Provenance: each value below was estimated by a machine-learned model emulating the named method, and none was calculated or measured. Some random noise has been added.

When the S–F complex (S_i–F_i) in diamond cubic Si (#227) is treated with ML-predicted HSE06 hybrid DFT, the binding energy (positive if they attract) (between neutral defects) is 1.5 eV.
For Cu(111)/N-terminated TaN(10-12) (tungsten carbide type) with 11.7 atoms of C per square nanometre between film and substrate (remark: this method has passed no lab check, and failed one on pairs that react), the work of separation (relaxed, with the impurity staying on whichever surface gives the lower energy) expected from ML-predicted r²SCAN+rVV10 is 2.3 J/m².
The value we adopt for the ML-predicted HSE06 hybrid DFT pairing energy (> 0 is attractive) for neutral defects of the complex formed by a gallium vacancy defect and sodium incorporated on the indium sublattice (VGa–NaIn) in CuAu-I ordered InGaAs2 (an ordered alloy) is 0.92 eV.
For the impurity-modified work of separation of the interface between W(110) and Ta-terminated TaN(10-12) (tungsten carbide type) containing F at an areal density of 8.2 nm^-2 (remark: not checked against measurements), ML-predicted r2SCAN meta-GGA yields 1.5 J/m².
The ML-predicted HSE06 hybrid DFT prediction for the association energy for neutral defects (positive = bound) of the germanium–vacancy complex (Ge_Sn–V_Sn) in rutile SnO2 is about -0.1 eV.
At the ML-predicted HSE06 hybrid DFT level, the binding energy of the complex (energy released on pairing) for neutral pair from neutral constituents for N on Ge's site next to interstitial H in zinc-blende SiGe (F-43m, an ordered alloy) is 2.54 eV.
For Ga (α-gallium) on Si(100) with an extra N atom between lattice sites at the interface (remark: an idealized interface), the interface segregation energy expected from ML-predicted r2SCAN meta-GGA is -1.08 eV.
The value we adopt for the ML-predicted HSE06 hybrid DFT binding energy E_b (positive = bound) for neutral defects of the phosphorus–tungsten complex (P_Si–W_i) in zinc-blende Si0.5Ge0.5 (modeled as an ordered alloy) is about 0.5 eV.
Checked the ML-predicted HSE06 hybrid DFT attachment energy (one extra neutral interstitial joining a neutral cluster, positive if bound) for the complex formed when the vanadium interstitial joins a complex of one vacancy and four In on adjoining lattice sites in silicon and got about 1.6 eV.
Estimated E_b (energy released on pairing) for neutral defects for a pair made of a substitutional Be dopant and a substitutional Al dopant (BeGe–AlGe) in diamond-cubic germanium (ML-predicted HSE06 hybrid DFT): about 0.01 eV.
The predicted binding energy (positive if they attract) (between neutral defects) for the Se-Nb pair (Se_O–Nbᵢ) in α-quartz GeO₂ (P3₁21), using ML-predicted HSE06 hybrid DFT, is about 0.0 eV.
The value we adopt for the ML-predicted r2SCAN meta-GGA best-site segregation energy of the C interstitial at the buried interface of CaGe-covered Ge(100) (remark: an idealized interface) is -2.08 eV.
